Predictions of a model fitted to DFT for real and hypothetical materials:

We ran ML-r2SCAN meta-GGA on SrZnH4 [Pca21, #29] and found that its hole mass is 1.07 m_e.

We ran ML-r2SCAN+rVV10 on C32H30N4O4 [P-1, #2] and found that its hole mass is 9.4 m_e.

We ran ML-r2SCAN+rVV10 on Ni3GeS2F6 [P-3m1, #164] and found that its hole mass is 4.9 m_e.

We ran ML-r2SCAN meta-GGA on Ag2Cu(NO3)4 [P-1, #2] and found that its hole mass is 7.5 m_e.

We ran ML-r2SCAN meta-GGA on Ca8CoAs4 [F-43m, #216] and found that its hole mass is 4.4 m_e.

We ran ML-r2SCAN meta-GGA on Tl2VTe3O12 [R-3m, #166] and found that its hole mass is 11.8 m_e.

When BaMn(VO4)2 [C2/m, #12] is calculated with ML-r2SCAN+U, the hole mass is 3.19 m_e.

When K5BaH7 [Cmcm, #63] is calculated with ML-r2SCAN meta-GGA, the hole mass is 3.23 m_e.